Within ML-DFT-r2SCAN, Co$_{2}$MnSb (No. 141) is found to have a density of 8.86 g/cc.
ThAlFe$_{16}$B$_{2}$ (No. 7) was studied in ML-DFT-r2SCAN, where its density equals 7.95 g/cc.
Sn$_{2}$AuF$_{6}$ (No. 12) was studied in ML-r²SCAN+rVV10, where its density equals 6.28 g/cc.
BaCaLa$_{6}$Sc$_{4}$Co$_{4}$Si$_{8}$H$_{6}$ (No. 99) was studied in ML-DFT-r2SCAN, where its density equals 4.93 g/cc.
terbium disilicate (No. 92) was studied in ML-r²SCAN+rVV10, where its density equals 5.95 g/cc.
Mg$_{6}$Pd$_{5}$ZrBr$_{36}$ (No. 150) was studied in ML-HSEsol, where its density equals 4.38 g/cc.
S2ZrSi2 (Cmmm) was studied in ML-DFT-r2SCAN, where its density equals 3.58 g/cc.
Bi$_{8}$MnIr$_{7}$O$_{32}$ (No. 1) was studied in ML-r²SCANh, where its density equals 10.1 g/cc.
Within ML-DFT-r2SCAN, NaNiPS$_{2}$O$_{2}$ (No. 140) is found to have a density of 2.83 g/cc.
ScSb$_{3}$O$_{6}$(PO$_{4}$)$_{2}$ (No. 139) was studied in ML-r²SCAN+rVV10, where its density equals 4.79 g/cc.
Au$_{5}$F$_{2}$ (No. 12) was studied in ML-DFT-r2SCAN, where its density equals 14.8 g/cc.
Sr3NiGe8F40 (Cm) was studied in ML-PBE0, where its density equals 3.79 g/cc.